In place of calculations or measurements, all entries below give a machine-learned model's estimate of what the named method would yield. Some random noise has been added.

Checked the ML-predicted HSE06 sequential binding energy (energy with which the preformed neutral cluster holds one further neutral interstitial) for silicon containing interstitial Cl attached to the SeV cluster and got 4.0 eV.
According to ML-predicted HSE06, the neutral complex binding energy for a complex of one Sc atom in place of a host Ge atom and Sr at a site normally held by Si at nearest-neighbour separation in SiGe equals about 2.55 eV.
Turning to the nearest-neighbour configuration of Pt at a site normally held by Ge and Ta on the Si sublattice in SiGe (F-43m), the ML-predicted HSE06 pair binding energy (energy of the isolated neutral defects minus that of the neutral pair) amounts to about 1.6 eV.
Here the pair binding energy for a complex of the Au interstitial and substitutional Cr at nearest-neighbour separation in Ge (remark: all defects neutral) is given by ML-predicted HSE06 as 1.2 eV.
With exchange and correlation described by ML-predicted HSE06, the neutral-pair binding energy for the F-on-Ge substitution and the Ta interstitial on neighbouring sites in SiGe is about 2.9 eV.
Note that the ML-predicted HSE06 total neutral-cluster binding energy for the vacancy-dopant cluster NAlV in silicon is 3.82 eV.
As for Hf substituting for Si next to W on the Si sublattice in Si (Fd-3m), the binding energy (drop in energy from two distant neutral defects to one neutral pair) with ML-predicted HSE06 comes out at 2.37 eV.
The table lists the ML-predicted HSE06 defect-pair binding energy for Sr at a site normally held by Ge paired with Bi at a site normally held by Si at nearest-neighbour distance in SiGe (F-43m) (remark: all defects neutral) as about 1.9 eV.
Evaluating the stepwise interstitial binding energy for an interstitial Pd atom attached to a vacancy whose nearest neighbours include one P in Ge (Fd-3m) (remark: all defects neutral) with ML-predicted HSE06 gives 3.5 eV.
If you need the pair dissociation energy (energy needed to split the neutral pair into isolated neutral defects) for Zn at an interstitial site adjacent to the Zr_i defect in SiGe, ordered as zinc blende (the real alloy is random), ML-predicted HSE06 gives 0.50 eV.
The entry for F on the Ge sublattice with a single vanadium atom replacing Ge as its nearest neighbour in Ge (Fd-3m) records the ML-predicted HSE06 pair binding energy (neutral charge states, negative if unbound) as 1.8 eV.
When the F_i defect added to a vacancy with one N on neighbouring lattice sites in Si (Fd-3m) is treated with ML-predicted HSE06, the interstitial trapping energy (energy before capture minus energy after, neutral charge states throughout) is about 2.9 eV.
For the pairing energy (isolated neutral defects minus neutral pair, positive if bound) of a pair of adjacent defects in Si (Fd-3m) comprising substitutional B on the Si site and Cd on the Si sublattice, ML-predicted HSE06 yields 0.45 eV.
Our ML-predicted HSE06 estimate of the binding energy (drop in energy from two distant neutral defects to one neutral pair) for Si containing a single Br atom replacing Si and substitutional Cl on the Si site as nearest neighbours is 2.52 eV.
